* monoclinic GaCuBaF6 (111) surface (C2), from the bulk band edges: ML-r²SCAN ionization energy 4.46 eV
* monoclinic TaMgLaSrO6 (P2_1): ML-r²SCAN+U (remark: without LO-TO splitting) top optical phonon 802 cm-1
* YB6 (111) (calcium hexaboride type) covered by Ru (0001): ML-r²SCAN+rVV10 (remark: this method failed a lab check) work of separation 3.36 J/m²
* Cs3BeBr5 (I4/mcm): ML-HSE estimated band gap 5.63 eV
* CaFe2O4-type Sm2SrO4: ML-r²SCAN energy of formation -3.52 eV/atom
* CoSi on BAs(001): ML-r²SCAN interface energy 1.76 J/m²
* Ge (110)/LaH2 interface: ML-r²SCAN with HSE06 band edges (remark: this method failed a lab check) electron barrier 0.53 eV
* junction between MgTe and InSb, coherently strained to (001)-oriented CdTe: ML-HSE06 + SOC (remark: this method failed a lab check) hole barrier from the first layer into the second -1.43 eV
* tetragonal SiTi2Ni2 (I4/mmm): ML-r²SCAN plasma frequency 3.78 eV
* junction between InAs0.9375Sb0.0625 and In0.6875Al0.3125As0.5Sb0.5, coherently strained to (001)-oriented GaSb: ML-HSE06 + SOC (remark: this method failed a lab check) electron barrier from the first layer into the second 0.67 eV
* orthorhombic K2Se3 (010) grown on cubic NaCl (100): ML-r²SCAN+rVV10 with HSE06 band edges valence offset (film less substrate) 3.13 eV
* P63/mmc K3Bi(0001) on C2/m SrBi2O4(100): ML-r²SCAN+rVV10 (remark: this method failed a lab check) work of separation 0.29 J/m²